ML-r²SCAN+rVV10 predicts that a (131̄)-oriented surface of Cd₂Tl₆Br₃Cl₇ (space group Pm) has a surface energy γ of 0.28 J/m2. ML-r2SCAN predicts that the (001) surface of MgCoGe (space group Pnma) has a surface energy γ of 1.34 J/m2. ML-r2SCAN predicts that a (201̄)-oriented surface of RuBiO₃ (space group Cc) has a surface energy γ of 0.89 J/m2. ML-r2SCAN gives a (001)-oriented surface of Au₄Ag₂Ti₅ (space group I4/mmm) a surface energy γ of 1.16 J/m2. ML-r²SCAN+rVV10 gives a (101̄0)-oriented surface of Mo₂CrN₆H₆ (space group P6₃/mcm) a surface energy γ of 1.63 J/m2. ML-r2SCAN predicts that a (111̄)-oriented surface of Sn₅Zn₁₂Ge₇Sb₂₄ (space group C2) has a surface energy γ of 0.55 J/m2. ML-r2SCAN predicts that a (0001)-oriented surface of MnHgY₂ (space group P6₃/mmc) has a surface energy γ of 1.10 J/m2. ML-PBEsol predicts that a (112̄)-oriented surface of AlNi₄Si₃ (space group Pm) has a surface energy γ of 1.90 J/m2. ML-r2SCAN predicts that a (150)-oriented surface of In₂PtYb (space group Cmcm) has a surface energy γ of 1.01 J/m2. ML-r2SCAN predicts that a (112̄0)-oriented surface of Bi₅AgSe₈ (space group P3m1) has a surface energy γ of 0.41 J/m2. ML-r2SCAN gives a (113)-oriented surface of Ga₂Co₉Cu (space group P4/mmm) a surface energy γ of 2.02 J/m2. ML-r2SCAN gives a (100)-oriented surface of Zn₂NaBSe₄ (space group I4̄) a surface energy γ of 0.36 J/m2. ML-PBEsol gives the (001) surface of Pd5Cu2Te (space group I4/mmm) a surface energy γ of 1.07 J/m2. ML-r2SCAN gives a (101̄1)-oriented surface of Bi₂Zr₆P (space group P6̄2m) a surface energy γ of 1.42 J/m2. ML-r2SCAN predicts that a (001)-oriented surface of Ga₂ZnGeN₄ (space group P4/mmm) has a surface energy γ of 1.20 J/m2. ML-r2SCAN gives a (0001)-oriented surface of ScRbGeSeS₃ (space group R3̄) a surface energy γ of 0.14 J/m2. ML-r2SCAN predicts that the (01-15) surface of Ti3Ta3N7 (space group R3) has a surface energy γ of 1.85 J/m2. ML-r2SCAN gives a (013)-oriented surface of Re₂Ta₂P₂O₁₇ (space group P2₁2₁2₁) a surface energy γ of 0.68 J/m2. ML-r²SCAN+rVV10 gives a (0001)-oriented surface of ZnRbAs (space group P6̄m2) a surface energy γ of 0.54 J/m2. ML-r2SCAN gives a (112)-oriented surface of Sc₄CsGeO₂Te₂ (space group P4/mmm) a surface energy γ of 0.50 J/m2. ML-r2SCAN predicts that a (131̄)-oriented surface of SrZnCu₂Te₃Se (space group Cm) has a surface energy γ of 0.33 J/m2. ML-r²SCAN+rVV10 predicts that the (101) surface of Mg3Te2O (space group C2) has a surface energy γ of 0.54 J/m2. ML-r²SCAN+rVV10 predicts that a (211)-oriented surface of W₅Te₃ (space group I4/mcm) has a surface energy γ of 0.33 J/m2. ML-r2SCAN predicts that a (121)-oriented surface of In₅Dy₃O₁₂ (space group Pm) has a surface energy γ of 1.19 J/m2.